Machine-learning estimates, not calculations

[estimated r2SCAN+rVV10] Sc(0001)/fluorite-type CeO2(111) interface (remark: this method failed a lab check: a work of adhesion's change between two substrates): work of separation = 3.46 J/m²
[estimated r2SCAN+rVV10] film of Pm(0001) on hexagonal ZnS(10-10) [4H polytype] (remark: this method failed a lab check: work of separation): work of separation = 2.1 J/m²